Estimates for ideal, clean interfaces

a film of Si (111) on GdNbO4 (110) was studied in ML-predicted r2SCAN+rVV10, where its work of separation equals 1.55 J/m².